# ML estimates for real and hypothetical materials (not calculations)

monoclinic MgAl₂Fe₂N₄O₁₇ (C2/c) by ML-r2SCAN+U (remark: without LO-TO splitting) → highest-frequency Γ mode without LO–TO splitting 1451 cm⁻¹
orthorhombic RbVSe₂ (Fddd) by ML-r2SCAN+rVV10 (remark: without LO-TO splitting) → highest-frequency Γ mode without LO–TO splitting 353 cm⁻¹
rhombohedral Mg₂YTaO₆ (R3) by ML-r2SCAN (remark: without LO-TO splitting) → highest-frequency Γ mode without LO–TO splitting 775 cm⁻¹
InPO4 (Pnma) by ML-HSE06 (remark: without LO-TO splitting) → highest-frequency Γ mode without LO–TO splitting 1190 cm⁻¹
monoclinic Mn(HTeO₃)₂·2H₂O (P2₁/c) by ML-r2SCAN+U+rVV10 (remark: without LO-TO splitting) → highest-frequency Γ mode without LO–TO splitting 3599 cm⁻¹
orthorhombic DyCo(CS)₆·4H₂O (Cmcm) by ML-r2SCAN+rVV10 (remark: without LO-TO splitting) → highest-frequency Γ mode without LO–TO splitting 3545 cm⁻¹
tetragonal Ba₂CrO₄Cl (P4̄2₁m) by ML-r2SCAN+U (remark: without LO-TO splitting) → highest-frequency Γ mode without LO–TO splitting 853 cm⁻¹
tetragonal Tl₂SeBr₄ (I4/mmm) by ML-HSEsol (remark: without LO-TO splitting) → highest-frequency Γ mode without LO–TO splitting 204 cm⁻¹
MoCl3 (P63/mcm) by ML-r2SCAN+U+rVV10 (remark: without LO-TO splitting) → highest-frequency Γ mode without LO–TO splitting 340 cm⁻¹
orthorhombic Li₃P₇ (P2₁2₁2₁) by ML-r2SCANh (remark: without LO-TO splitting) → highest-frequency Γ mode without LO–TO splitting 505 cm⁻¹
NaLiGdYF8 (C2/m) by ML-r2SCAN (remark: without LO-TO splitting) → highest-frequency Γ mode without LO–TO splitting 522 cm⁻¹
Fe3CrO6 (R3) by ML-r2SCAN+U (remark: without LO-TO splitting) → highest-frequency Γ mode without LO–TO splitting 655 cm⁻¹